| Crystal | Space group | Case | Functional | Tensile surface stress averaged over directions [N/m] |
|---|---|---|---|---|
| (010) As₄Se₂S₃ surface | #15 | - | ML-r2SCAN+rVV10 | 0.07 |
| Mg4TeSe2S | I-42m | (110) surface | ML-r2SCAN+rVV10 | 0.15 |
| VNiB2 | Pnma | (101) surface | ML-r2SCAN | 2.63 |
| (110) HgNa₂Te₂ surface | #122 | - | ML-r2SCAN | 0.12 |
| (101̄0) AlNiCa surface | #189 | - | ML-r2SCAN | 0.79 |
| (001) Al₂La₂Ge surface | #63 | - | ML-r2SCAN | 1.06 |
| (100) protactinium diphosphide surface | #129 | - | ML-r2SCAN | 0.98 |
| (100) VMn₄O₁₀ surface | #136 | - | ML-r2SCAN+U | 0.96 |
| (001) HfCa₃O₅ surface | #14 | - | ML-r2SCAN | -0.31 |
| (010) ZnCaBaAs₂ surface | #36 | - | ML-r2SCAN+rVV10 | 0.26 |
| (100) KH₂VO₂ surface | #15 | - | ML-r2SCAN | 0.12 |
| (010) Fe₂Ni₃Mg₆O₁₂ surface | #12 | - | ML-r2SCAN | 2.60 |
| (131) MnY₆Po₅ surface | #12 | - | ML-r2SCAN | 1.06 |
| (100) Ir₂Ba surface | #227 | - | ML-r2SCAN | 1.25 |
| (001) aluminum selenate surface | #14 | - | ML-r2SCAN+U | 0.53 |
| (0001) GaCo₂Tm surface | #194 | - | ML-r2SCAN | 1.49 |
| (001) CoLiSe₄ surface | #12 | - | ML-r2SCAN+rVV10 | 0.23 |
| Sr3Te2 | I4/mmm | (001) surface | ML-r2SCAN+rVV10 | 0.57 |
| (101̄1) Ti₂Al₂SrO₈ surface | #147 | - | ML-r2SCAN | 0.64 |
| MgZn2CdTe4 | C2 | (13-1) surface | ML-r2SCAN+rVV10 | 0.26 |
| PtMo5Ni2 | P-4m2 | (001) surface | ML-r2SCAN | 2.23 |
| (110) PoSbSe surface | #198 | - | ML-r2SCAN | 0.32 |
| (010) Y₄GeP₂ surface | #63 | - | ML-r2SCAN | 0.35 |
| TaV2O | Cmcm | (130) surface | ML-r2SCAN | 2.42 |